Calculated results with some random noise added

c-Si, carbon on the silicon site paired with a fluorine atom at an interstitial site; approximate HSE06; ε(+1/-1) above the valence band maximum: 0.56 eV